interface of K0.5Ag0.5NbO3 with K0.5Na0.5TaO3 (substrate: KTaO3(001)) by an ML model of a dielectric-dependent hybrid + spin-orbit coupling (remark: this method failed a lab check) -> conduction band step from K0.5Ag0.5NbO3 to K0.5Na0.5TaO3 0.70 eV
interface of KNbO3 with PbTi0.5Ge0.5O3 (substrate: SrTiO3(001)) by an ML model of a dielectric-dependent hybrid + spin-orbit coupling (remark: this method failed a lab check) -> conduction band step from KNbO3 to PbTi0.5Ge0.5O3 1.21 eV
interface of PbSnO3 with LaScO3 (substrate: LaScO3(001)) by an ML model of a dielectric-dependent hybrid + spin-orbit coupling (remark: this method failed a lab check) -> conduction band step from PbSnO3 to LaScO3 2.57 eV
interface of KTaO3 with NaSbO3 (substrate: SrTiO3(001)) by an ML model of a dielectric-dependent hybrid + spin-orbit coupling (remark: this method failed a lab check) -> conduction band step from KTaO3 to NaSbO3 -1.04 eV
interface of CaHfO3 with Ba0.5Ca0.5ZrO3 (substrate: LaAl0.75Ga0.25O3(001)) by an ML model of a dielectric-dependent hybrid + spin-orbit coupling (remark: this method failed a lab check) -> conduction band step from CaHfO3 to Ba0.5Ca0.5ZrO3 -1.21 eV
BiGaO3/KTaO3 on Sr0.5Ca0.5HfO3(001) by an ML model of a dielectric-dependent hybrid + spin-orbit coupling (remark: this method failed a lab check) -> conduction band step from BiGaO3 to KTaO3 -0.03 eV
interface of β-(Al0.375Ga0.625)2O3 with β-Al0.25In0.5Ga1.25O3 (substrate: β-InGaO3(001)) by an ML model of a dielectric-dependent hybrid + spin-orbit coupling (remark: this method failed a lab check) -> conduction band step from β-Al0.75Ga1.25O3 to β-Al0.25In0.5Ga1.25O3 -0.57 eV
interface of β-(Al0.625Ga0.375)2O3 with β-Al0.5In0.5GaO3 (substrate: β-Al1.25Ga0.75O3(001)) by an ML model of a dielectric-dependent hybrid + spin-orbit coupling (remark: this method failed a lab check) -> conduction band step from β-Al1.25Ga0.75O3 to β-Al0.5In0.5GaO3 -1.36 eV
interface of La0.5Bi0.5ScO3 with SrSnO3 (substrate: Ba0.5Pb0.5Hf0.25Sn0.75O3(001)) by an ML model of a dielectric-dependent hybrid + spin-orbit coupling (remark: this method failed a lab check) -> conduction band step from La0.5Bi0.5ScO3 to SrSnO3 -1.10 eV
interface of PbSnO3 with LaScO3 (substrate: LaGaO3(001)) by an ML model of a dielectric-dependent hybrid + spin-orbit coupling (remark: this method failed a lab check) -> conduction band step from PbSnO3 to LaScO3 2.57 eV
interface of CaZr0.75Ti0.25O3 with PbSnO3 (substrate: LaGaO3(001)) by an ML model of a dielectric-dependent hybrid + spin-orbit coupling (remark: this method failed a lab check) -> conduction band step from CaZr0.75Ti0.25O3 to PbSnO3 -1.01 eV
β-AlGaO3/β-Al0.5In0.5GaO3 on β-Ga2O3(−201) by an ML model of a dielectric-dependent hybrid + spin-orbit coupling (remark: this method failed a lab check) -> conduction band step from β-AlGaO3 to β-Al0.5In0.5GaO3 -0.74 eV